Formula; Space group; Method; Result
GeTaN3; P3m1; ML-r2SCAN; predicted smallest direct gap including spin–orbit coupling (SOC) 1.97 eV
TaSi2(0001) (C40 type)/Os(0001) interface; -; ML-r2SCAN+rVV10; interfacial distance 2.11 angstrom
InGaSb2; R3m; ML-r2SCAN+rVV10; specific heat cv at 298 K 0.222 kJ/(kg K)
MgMo2O2(AsO4)2; P-1; ML-r2SCAN+U shifted to the HSE06 gap; α_dir(589 nm) 0.8 per μm